Estimated by a model fitted to DFT

* Hf3Al3C5(0001) on ScSe(100): surrogate r2SCAN+rVV10 ideal work of separation (W_sep) 1.42 J m-2
* YAg(111) on TbNiSb(110): surrogate r2SCAN+rVV10 (remark: this method failed a lab check: work of separation) ideal work of separation (W_sep) 2.24 J m-2
* TaAs(001) on TiAl(101): surrogate r2SCAN+rVV10 ideal work of separation (W_sep) 4.42 J m-2
* Rb2Se(110) on La2Zr2O7(110): surrogate r2SCAN+rVV10 ideal work of separation (W_sep) 0.57 J m-2
* PdCu3(100) on TiRe(110): surrogate r2SCAN+rVV10 ideal work of separation (W_sep) 4.25 J m-2
* Pd(111) coating on BaWO4(101): surrogate r2SCAN+rVV10 (remark: this method failed a lab check: a work of adhesion's change between two substrates) separation work 0.66 J m-2
* Na(110) on Ag(111): surrogate r2SCAN+rVV10 ideal work of separation (W_sep) 1.21 J m-2
* Pt2Si3(0001) on bcc W(111): surrogate r2SCAN+rVV10 ideal work of separation (W_sep) 4.42 J m-2
* Pnma Ni2Si(001) on Cmcm AgCuS(010): surrogate r2SCAN+rVV10 (remark: this method failed a lab check: work of separation) ideal work of separation (W_sep) 1.98 J m-2
* TaB(001) on NbIr3(110): surrogate r2SCAN+rVV10 ideal work of separation (W_sep) 5.17 J m-2
* ScB12(110) on TmTl(110): surrogate r2SCAN+rVV10 ideal work of separation (W_sep) 3.15 J m-2
* P6322 Ni3N(10-11) on P63/mmc Zr(0001): surrogate r2SCAN+rVV10 ideal work of separation (W_sep) 4.75 J m-2
* TbMg(111) on Si(110): surrogate r2SCAN+rVV10 (remark: this method failed a lab check: work of separation) ideal work of separation (W_sep) 2.78 J m-2
* monoclinic MoO2(010) on trigonal GeO2(10-10): surrogate r2SCAN+rVV10 (remark: this method failed a lab check: work of separation) ideal work of separation (W_sep) 2.04 J m-2
* F-43m YNiSb(100) on P42/mnm MgF2(100): surrogate r2SCAN+rVV10 ideal work of separation (W_sep) 0.64 J m-2
* Fm-3m Au(110) on I-42d CuGaS2(101): surrogate r2SCAN+rVV10 (remark: this method failed a lab check: work of separation) ideal work of separation (W_sep) 1.21 J m-2
* Ta2Se(001) on TiSi(210): surrogate r2SCAN+rVV10 ideal work of separation (W_sep) 0.72 J m-2
* rhombohedral GeTe(11-20) on La3TaO7(001): surrogate r2SCAN+rVV10 ideal work of separation (W_sep) 0.67 J m-2
* Cmcm TaB(001) on P-3m1 Ag2F(10-10): surrogate r2SCAN+rVV10 ideal work of separation (W_sep) 3.08 J m-2
* ZrN(100) on CuGaO2(01-12): surrogate r2SCAN+rVV10 (remark: this method failed a lab check: work of separation) ideal work of separation (W_sep) 1.28 J m-2
* Pm-3m ScF3(110) on Pnma SrZrO3(001): surrogate r2SCAN+rVV10 ideal work of separation (W_sep) 2.23 J m-2
* CuAl(001) on PtP2(100): surrogate r2SCAN+rVV10 (remark: this method failed a lab check: work of separation) ideal work of separation (W_sep) 2.46 J m-2
* Ga(010) coating on N-terminated Ta2N(0001): surrogate r2SCAN+rVV10 (remark: this method has passed no lab check, and failed one on pairs that react) separation work 1.58 J m-2
* Au(001) coating on TiAl-terminated Ti3AlC(001): surrogate r2SCAN+rVV10 (remark: this method has passed no lab check, and failed one on pairs that react) separation work 3.18 J m-2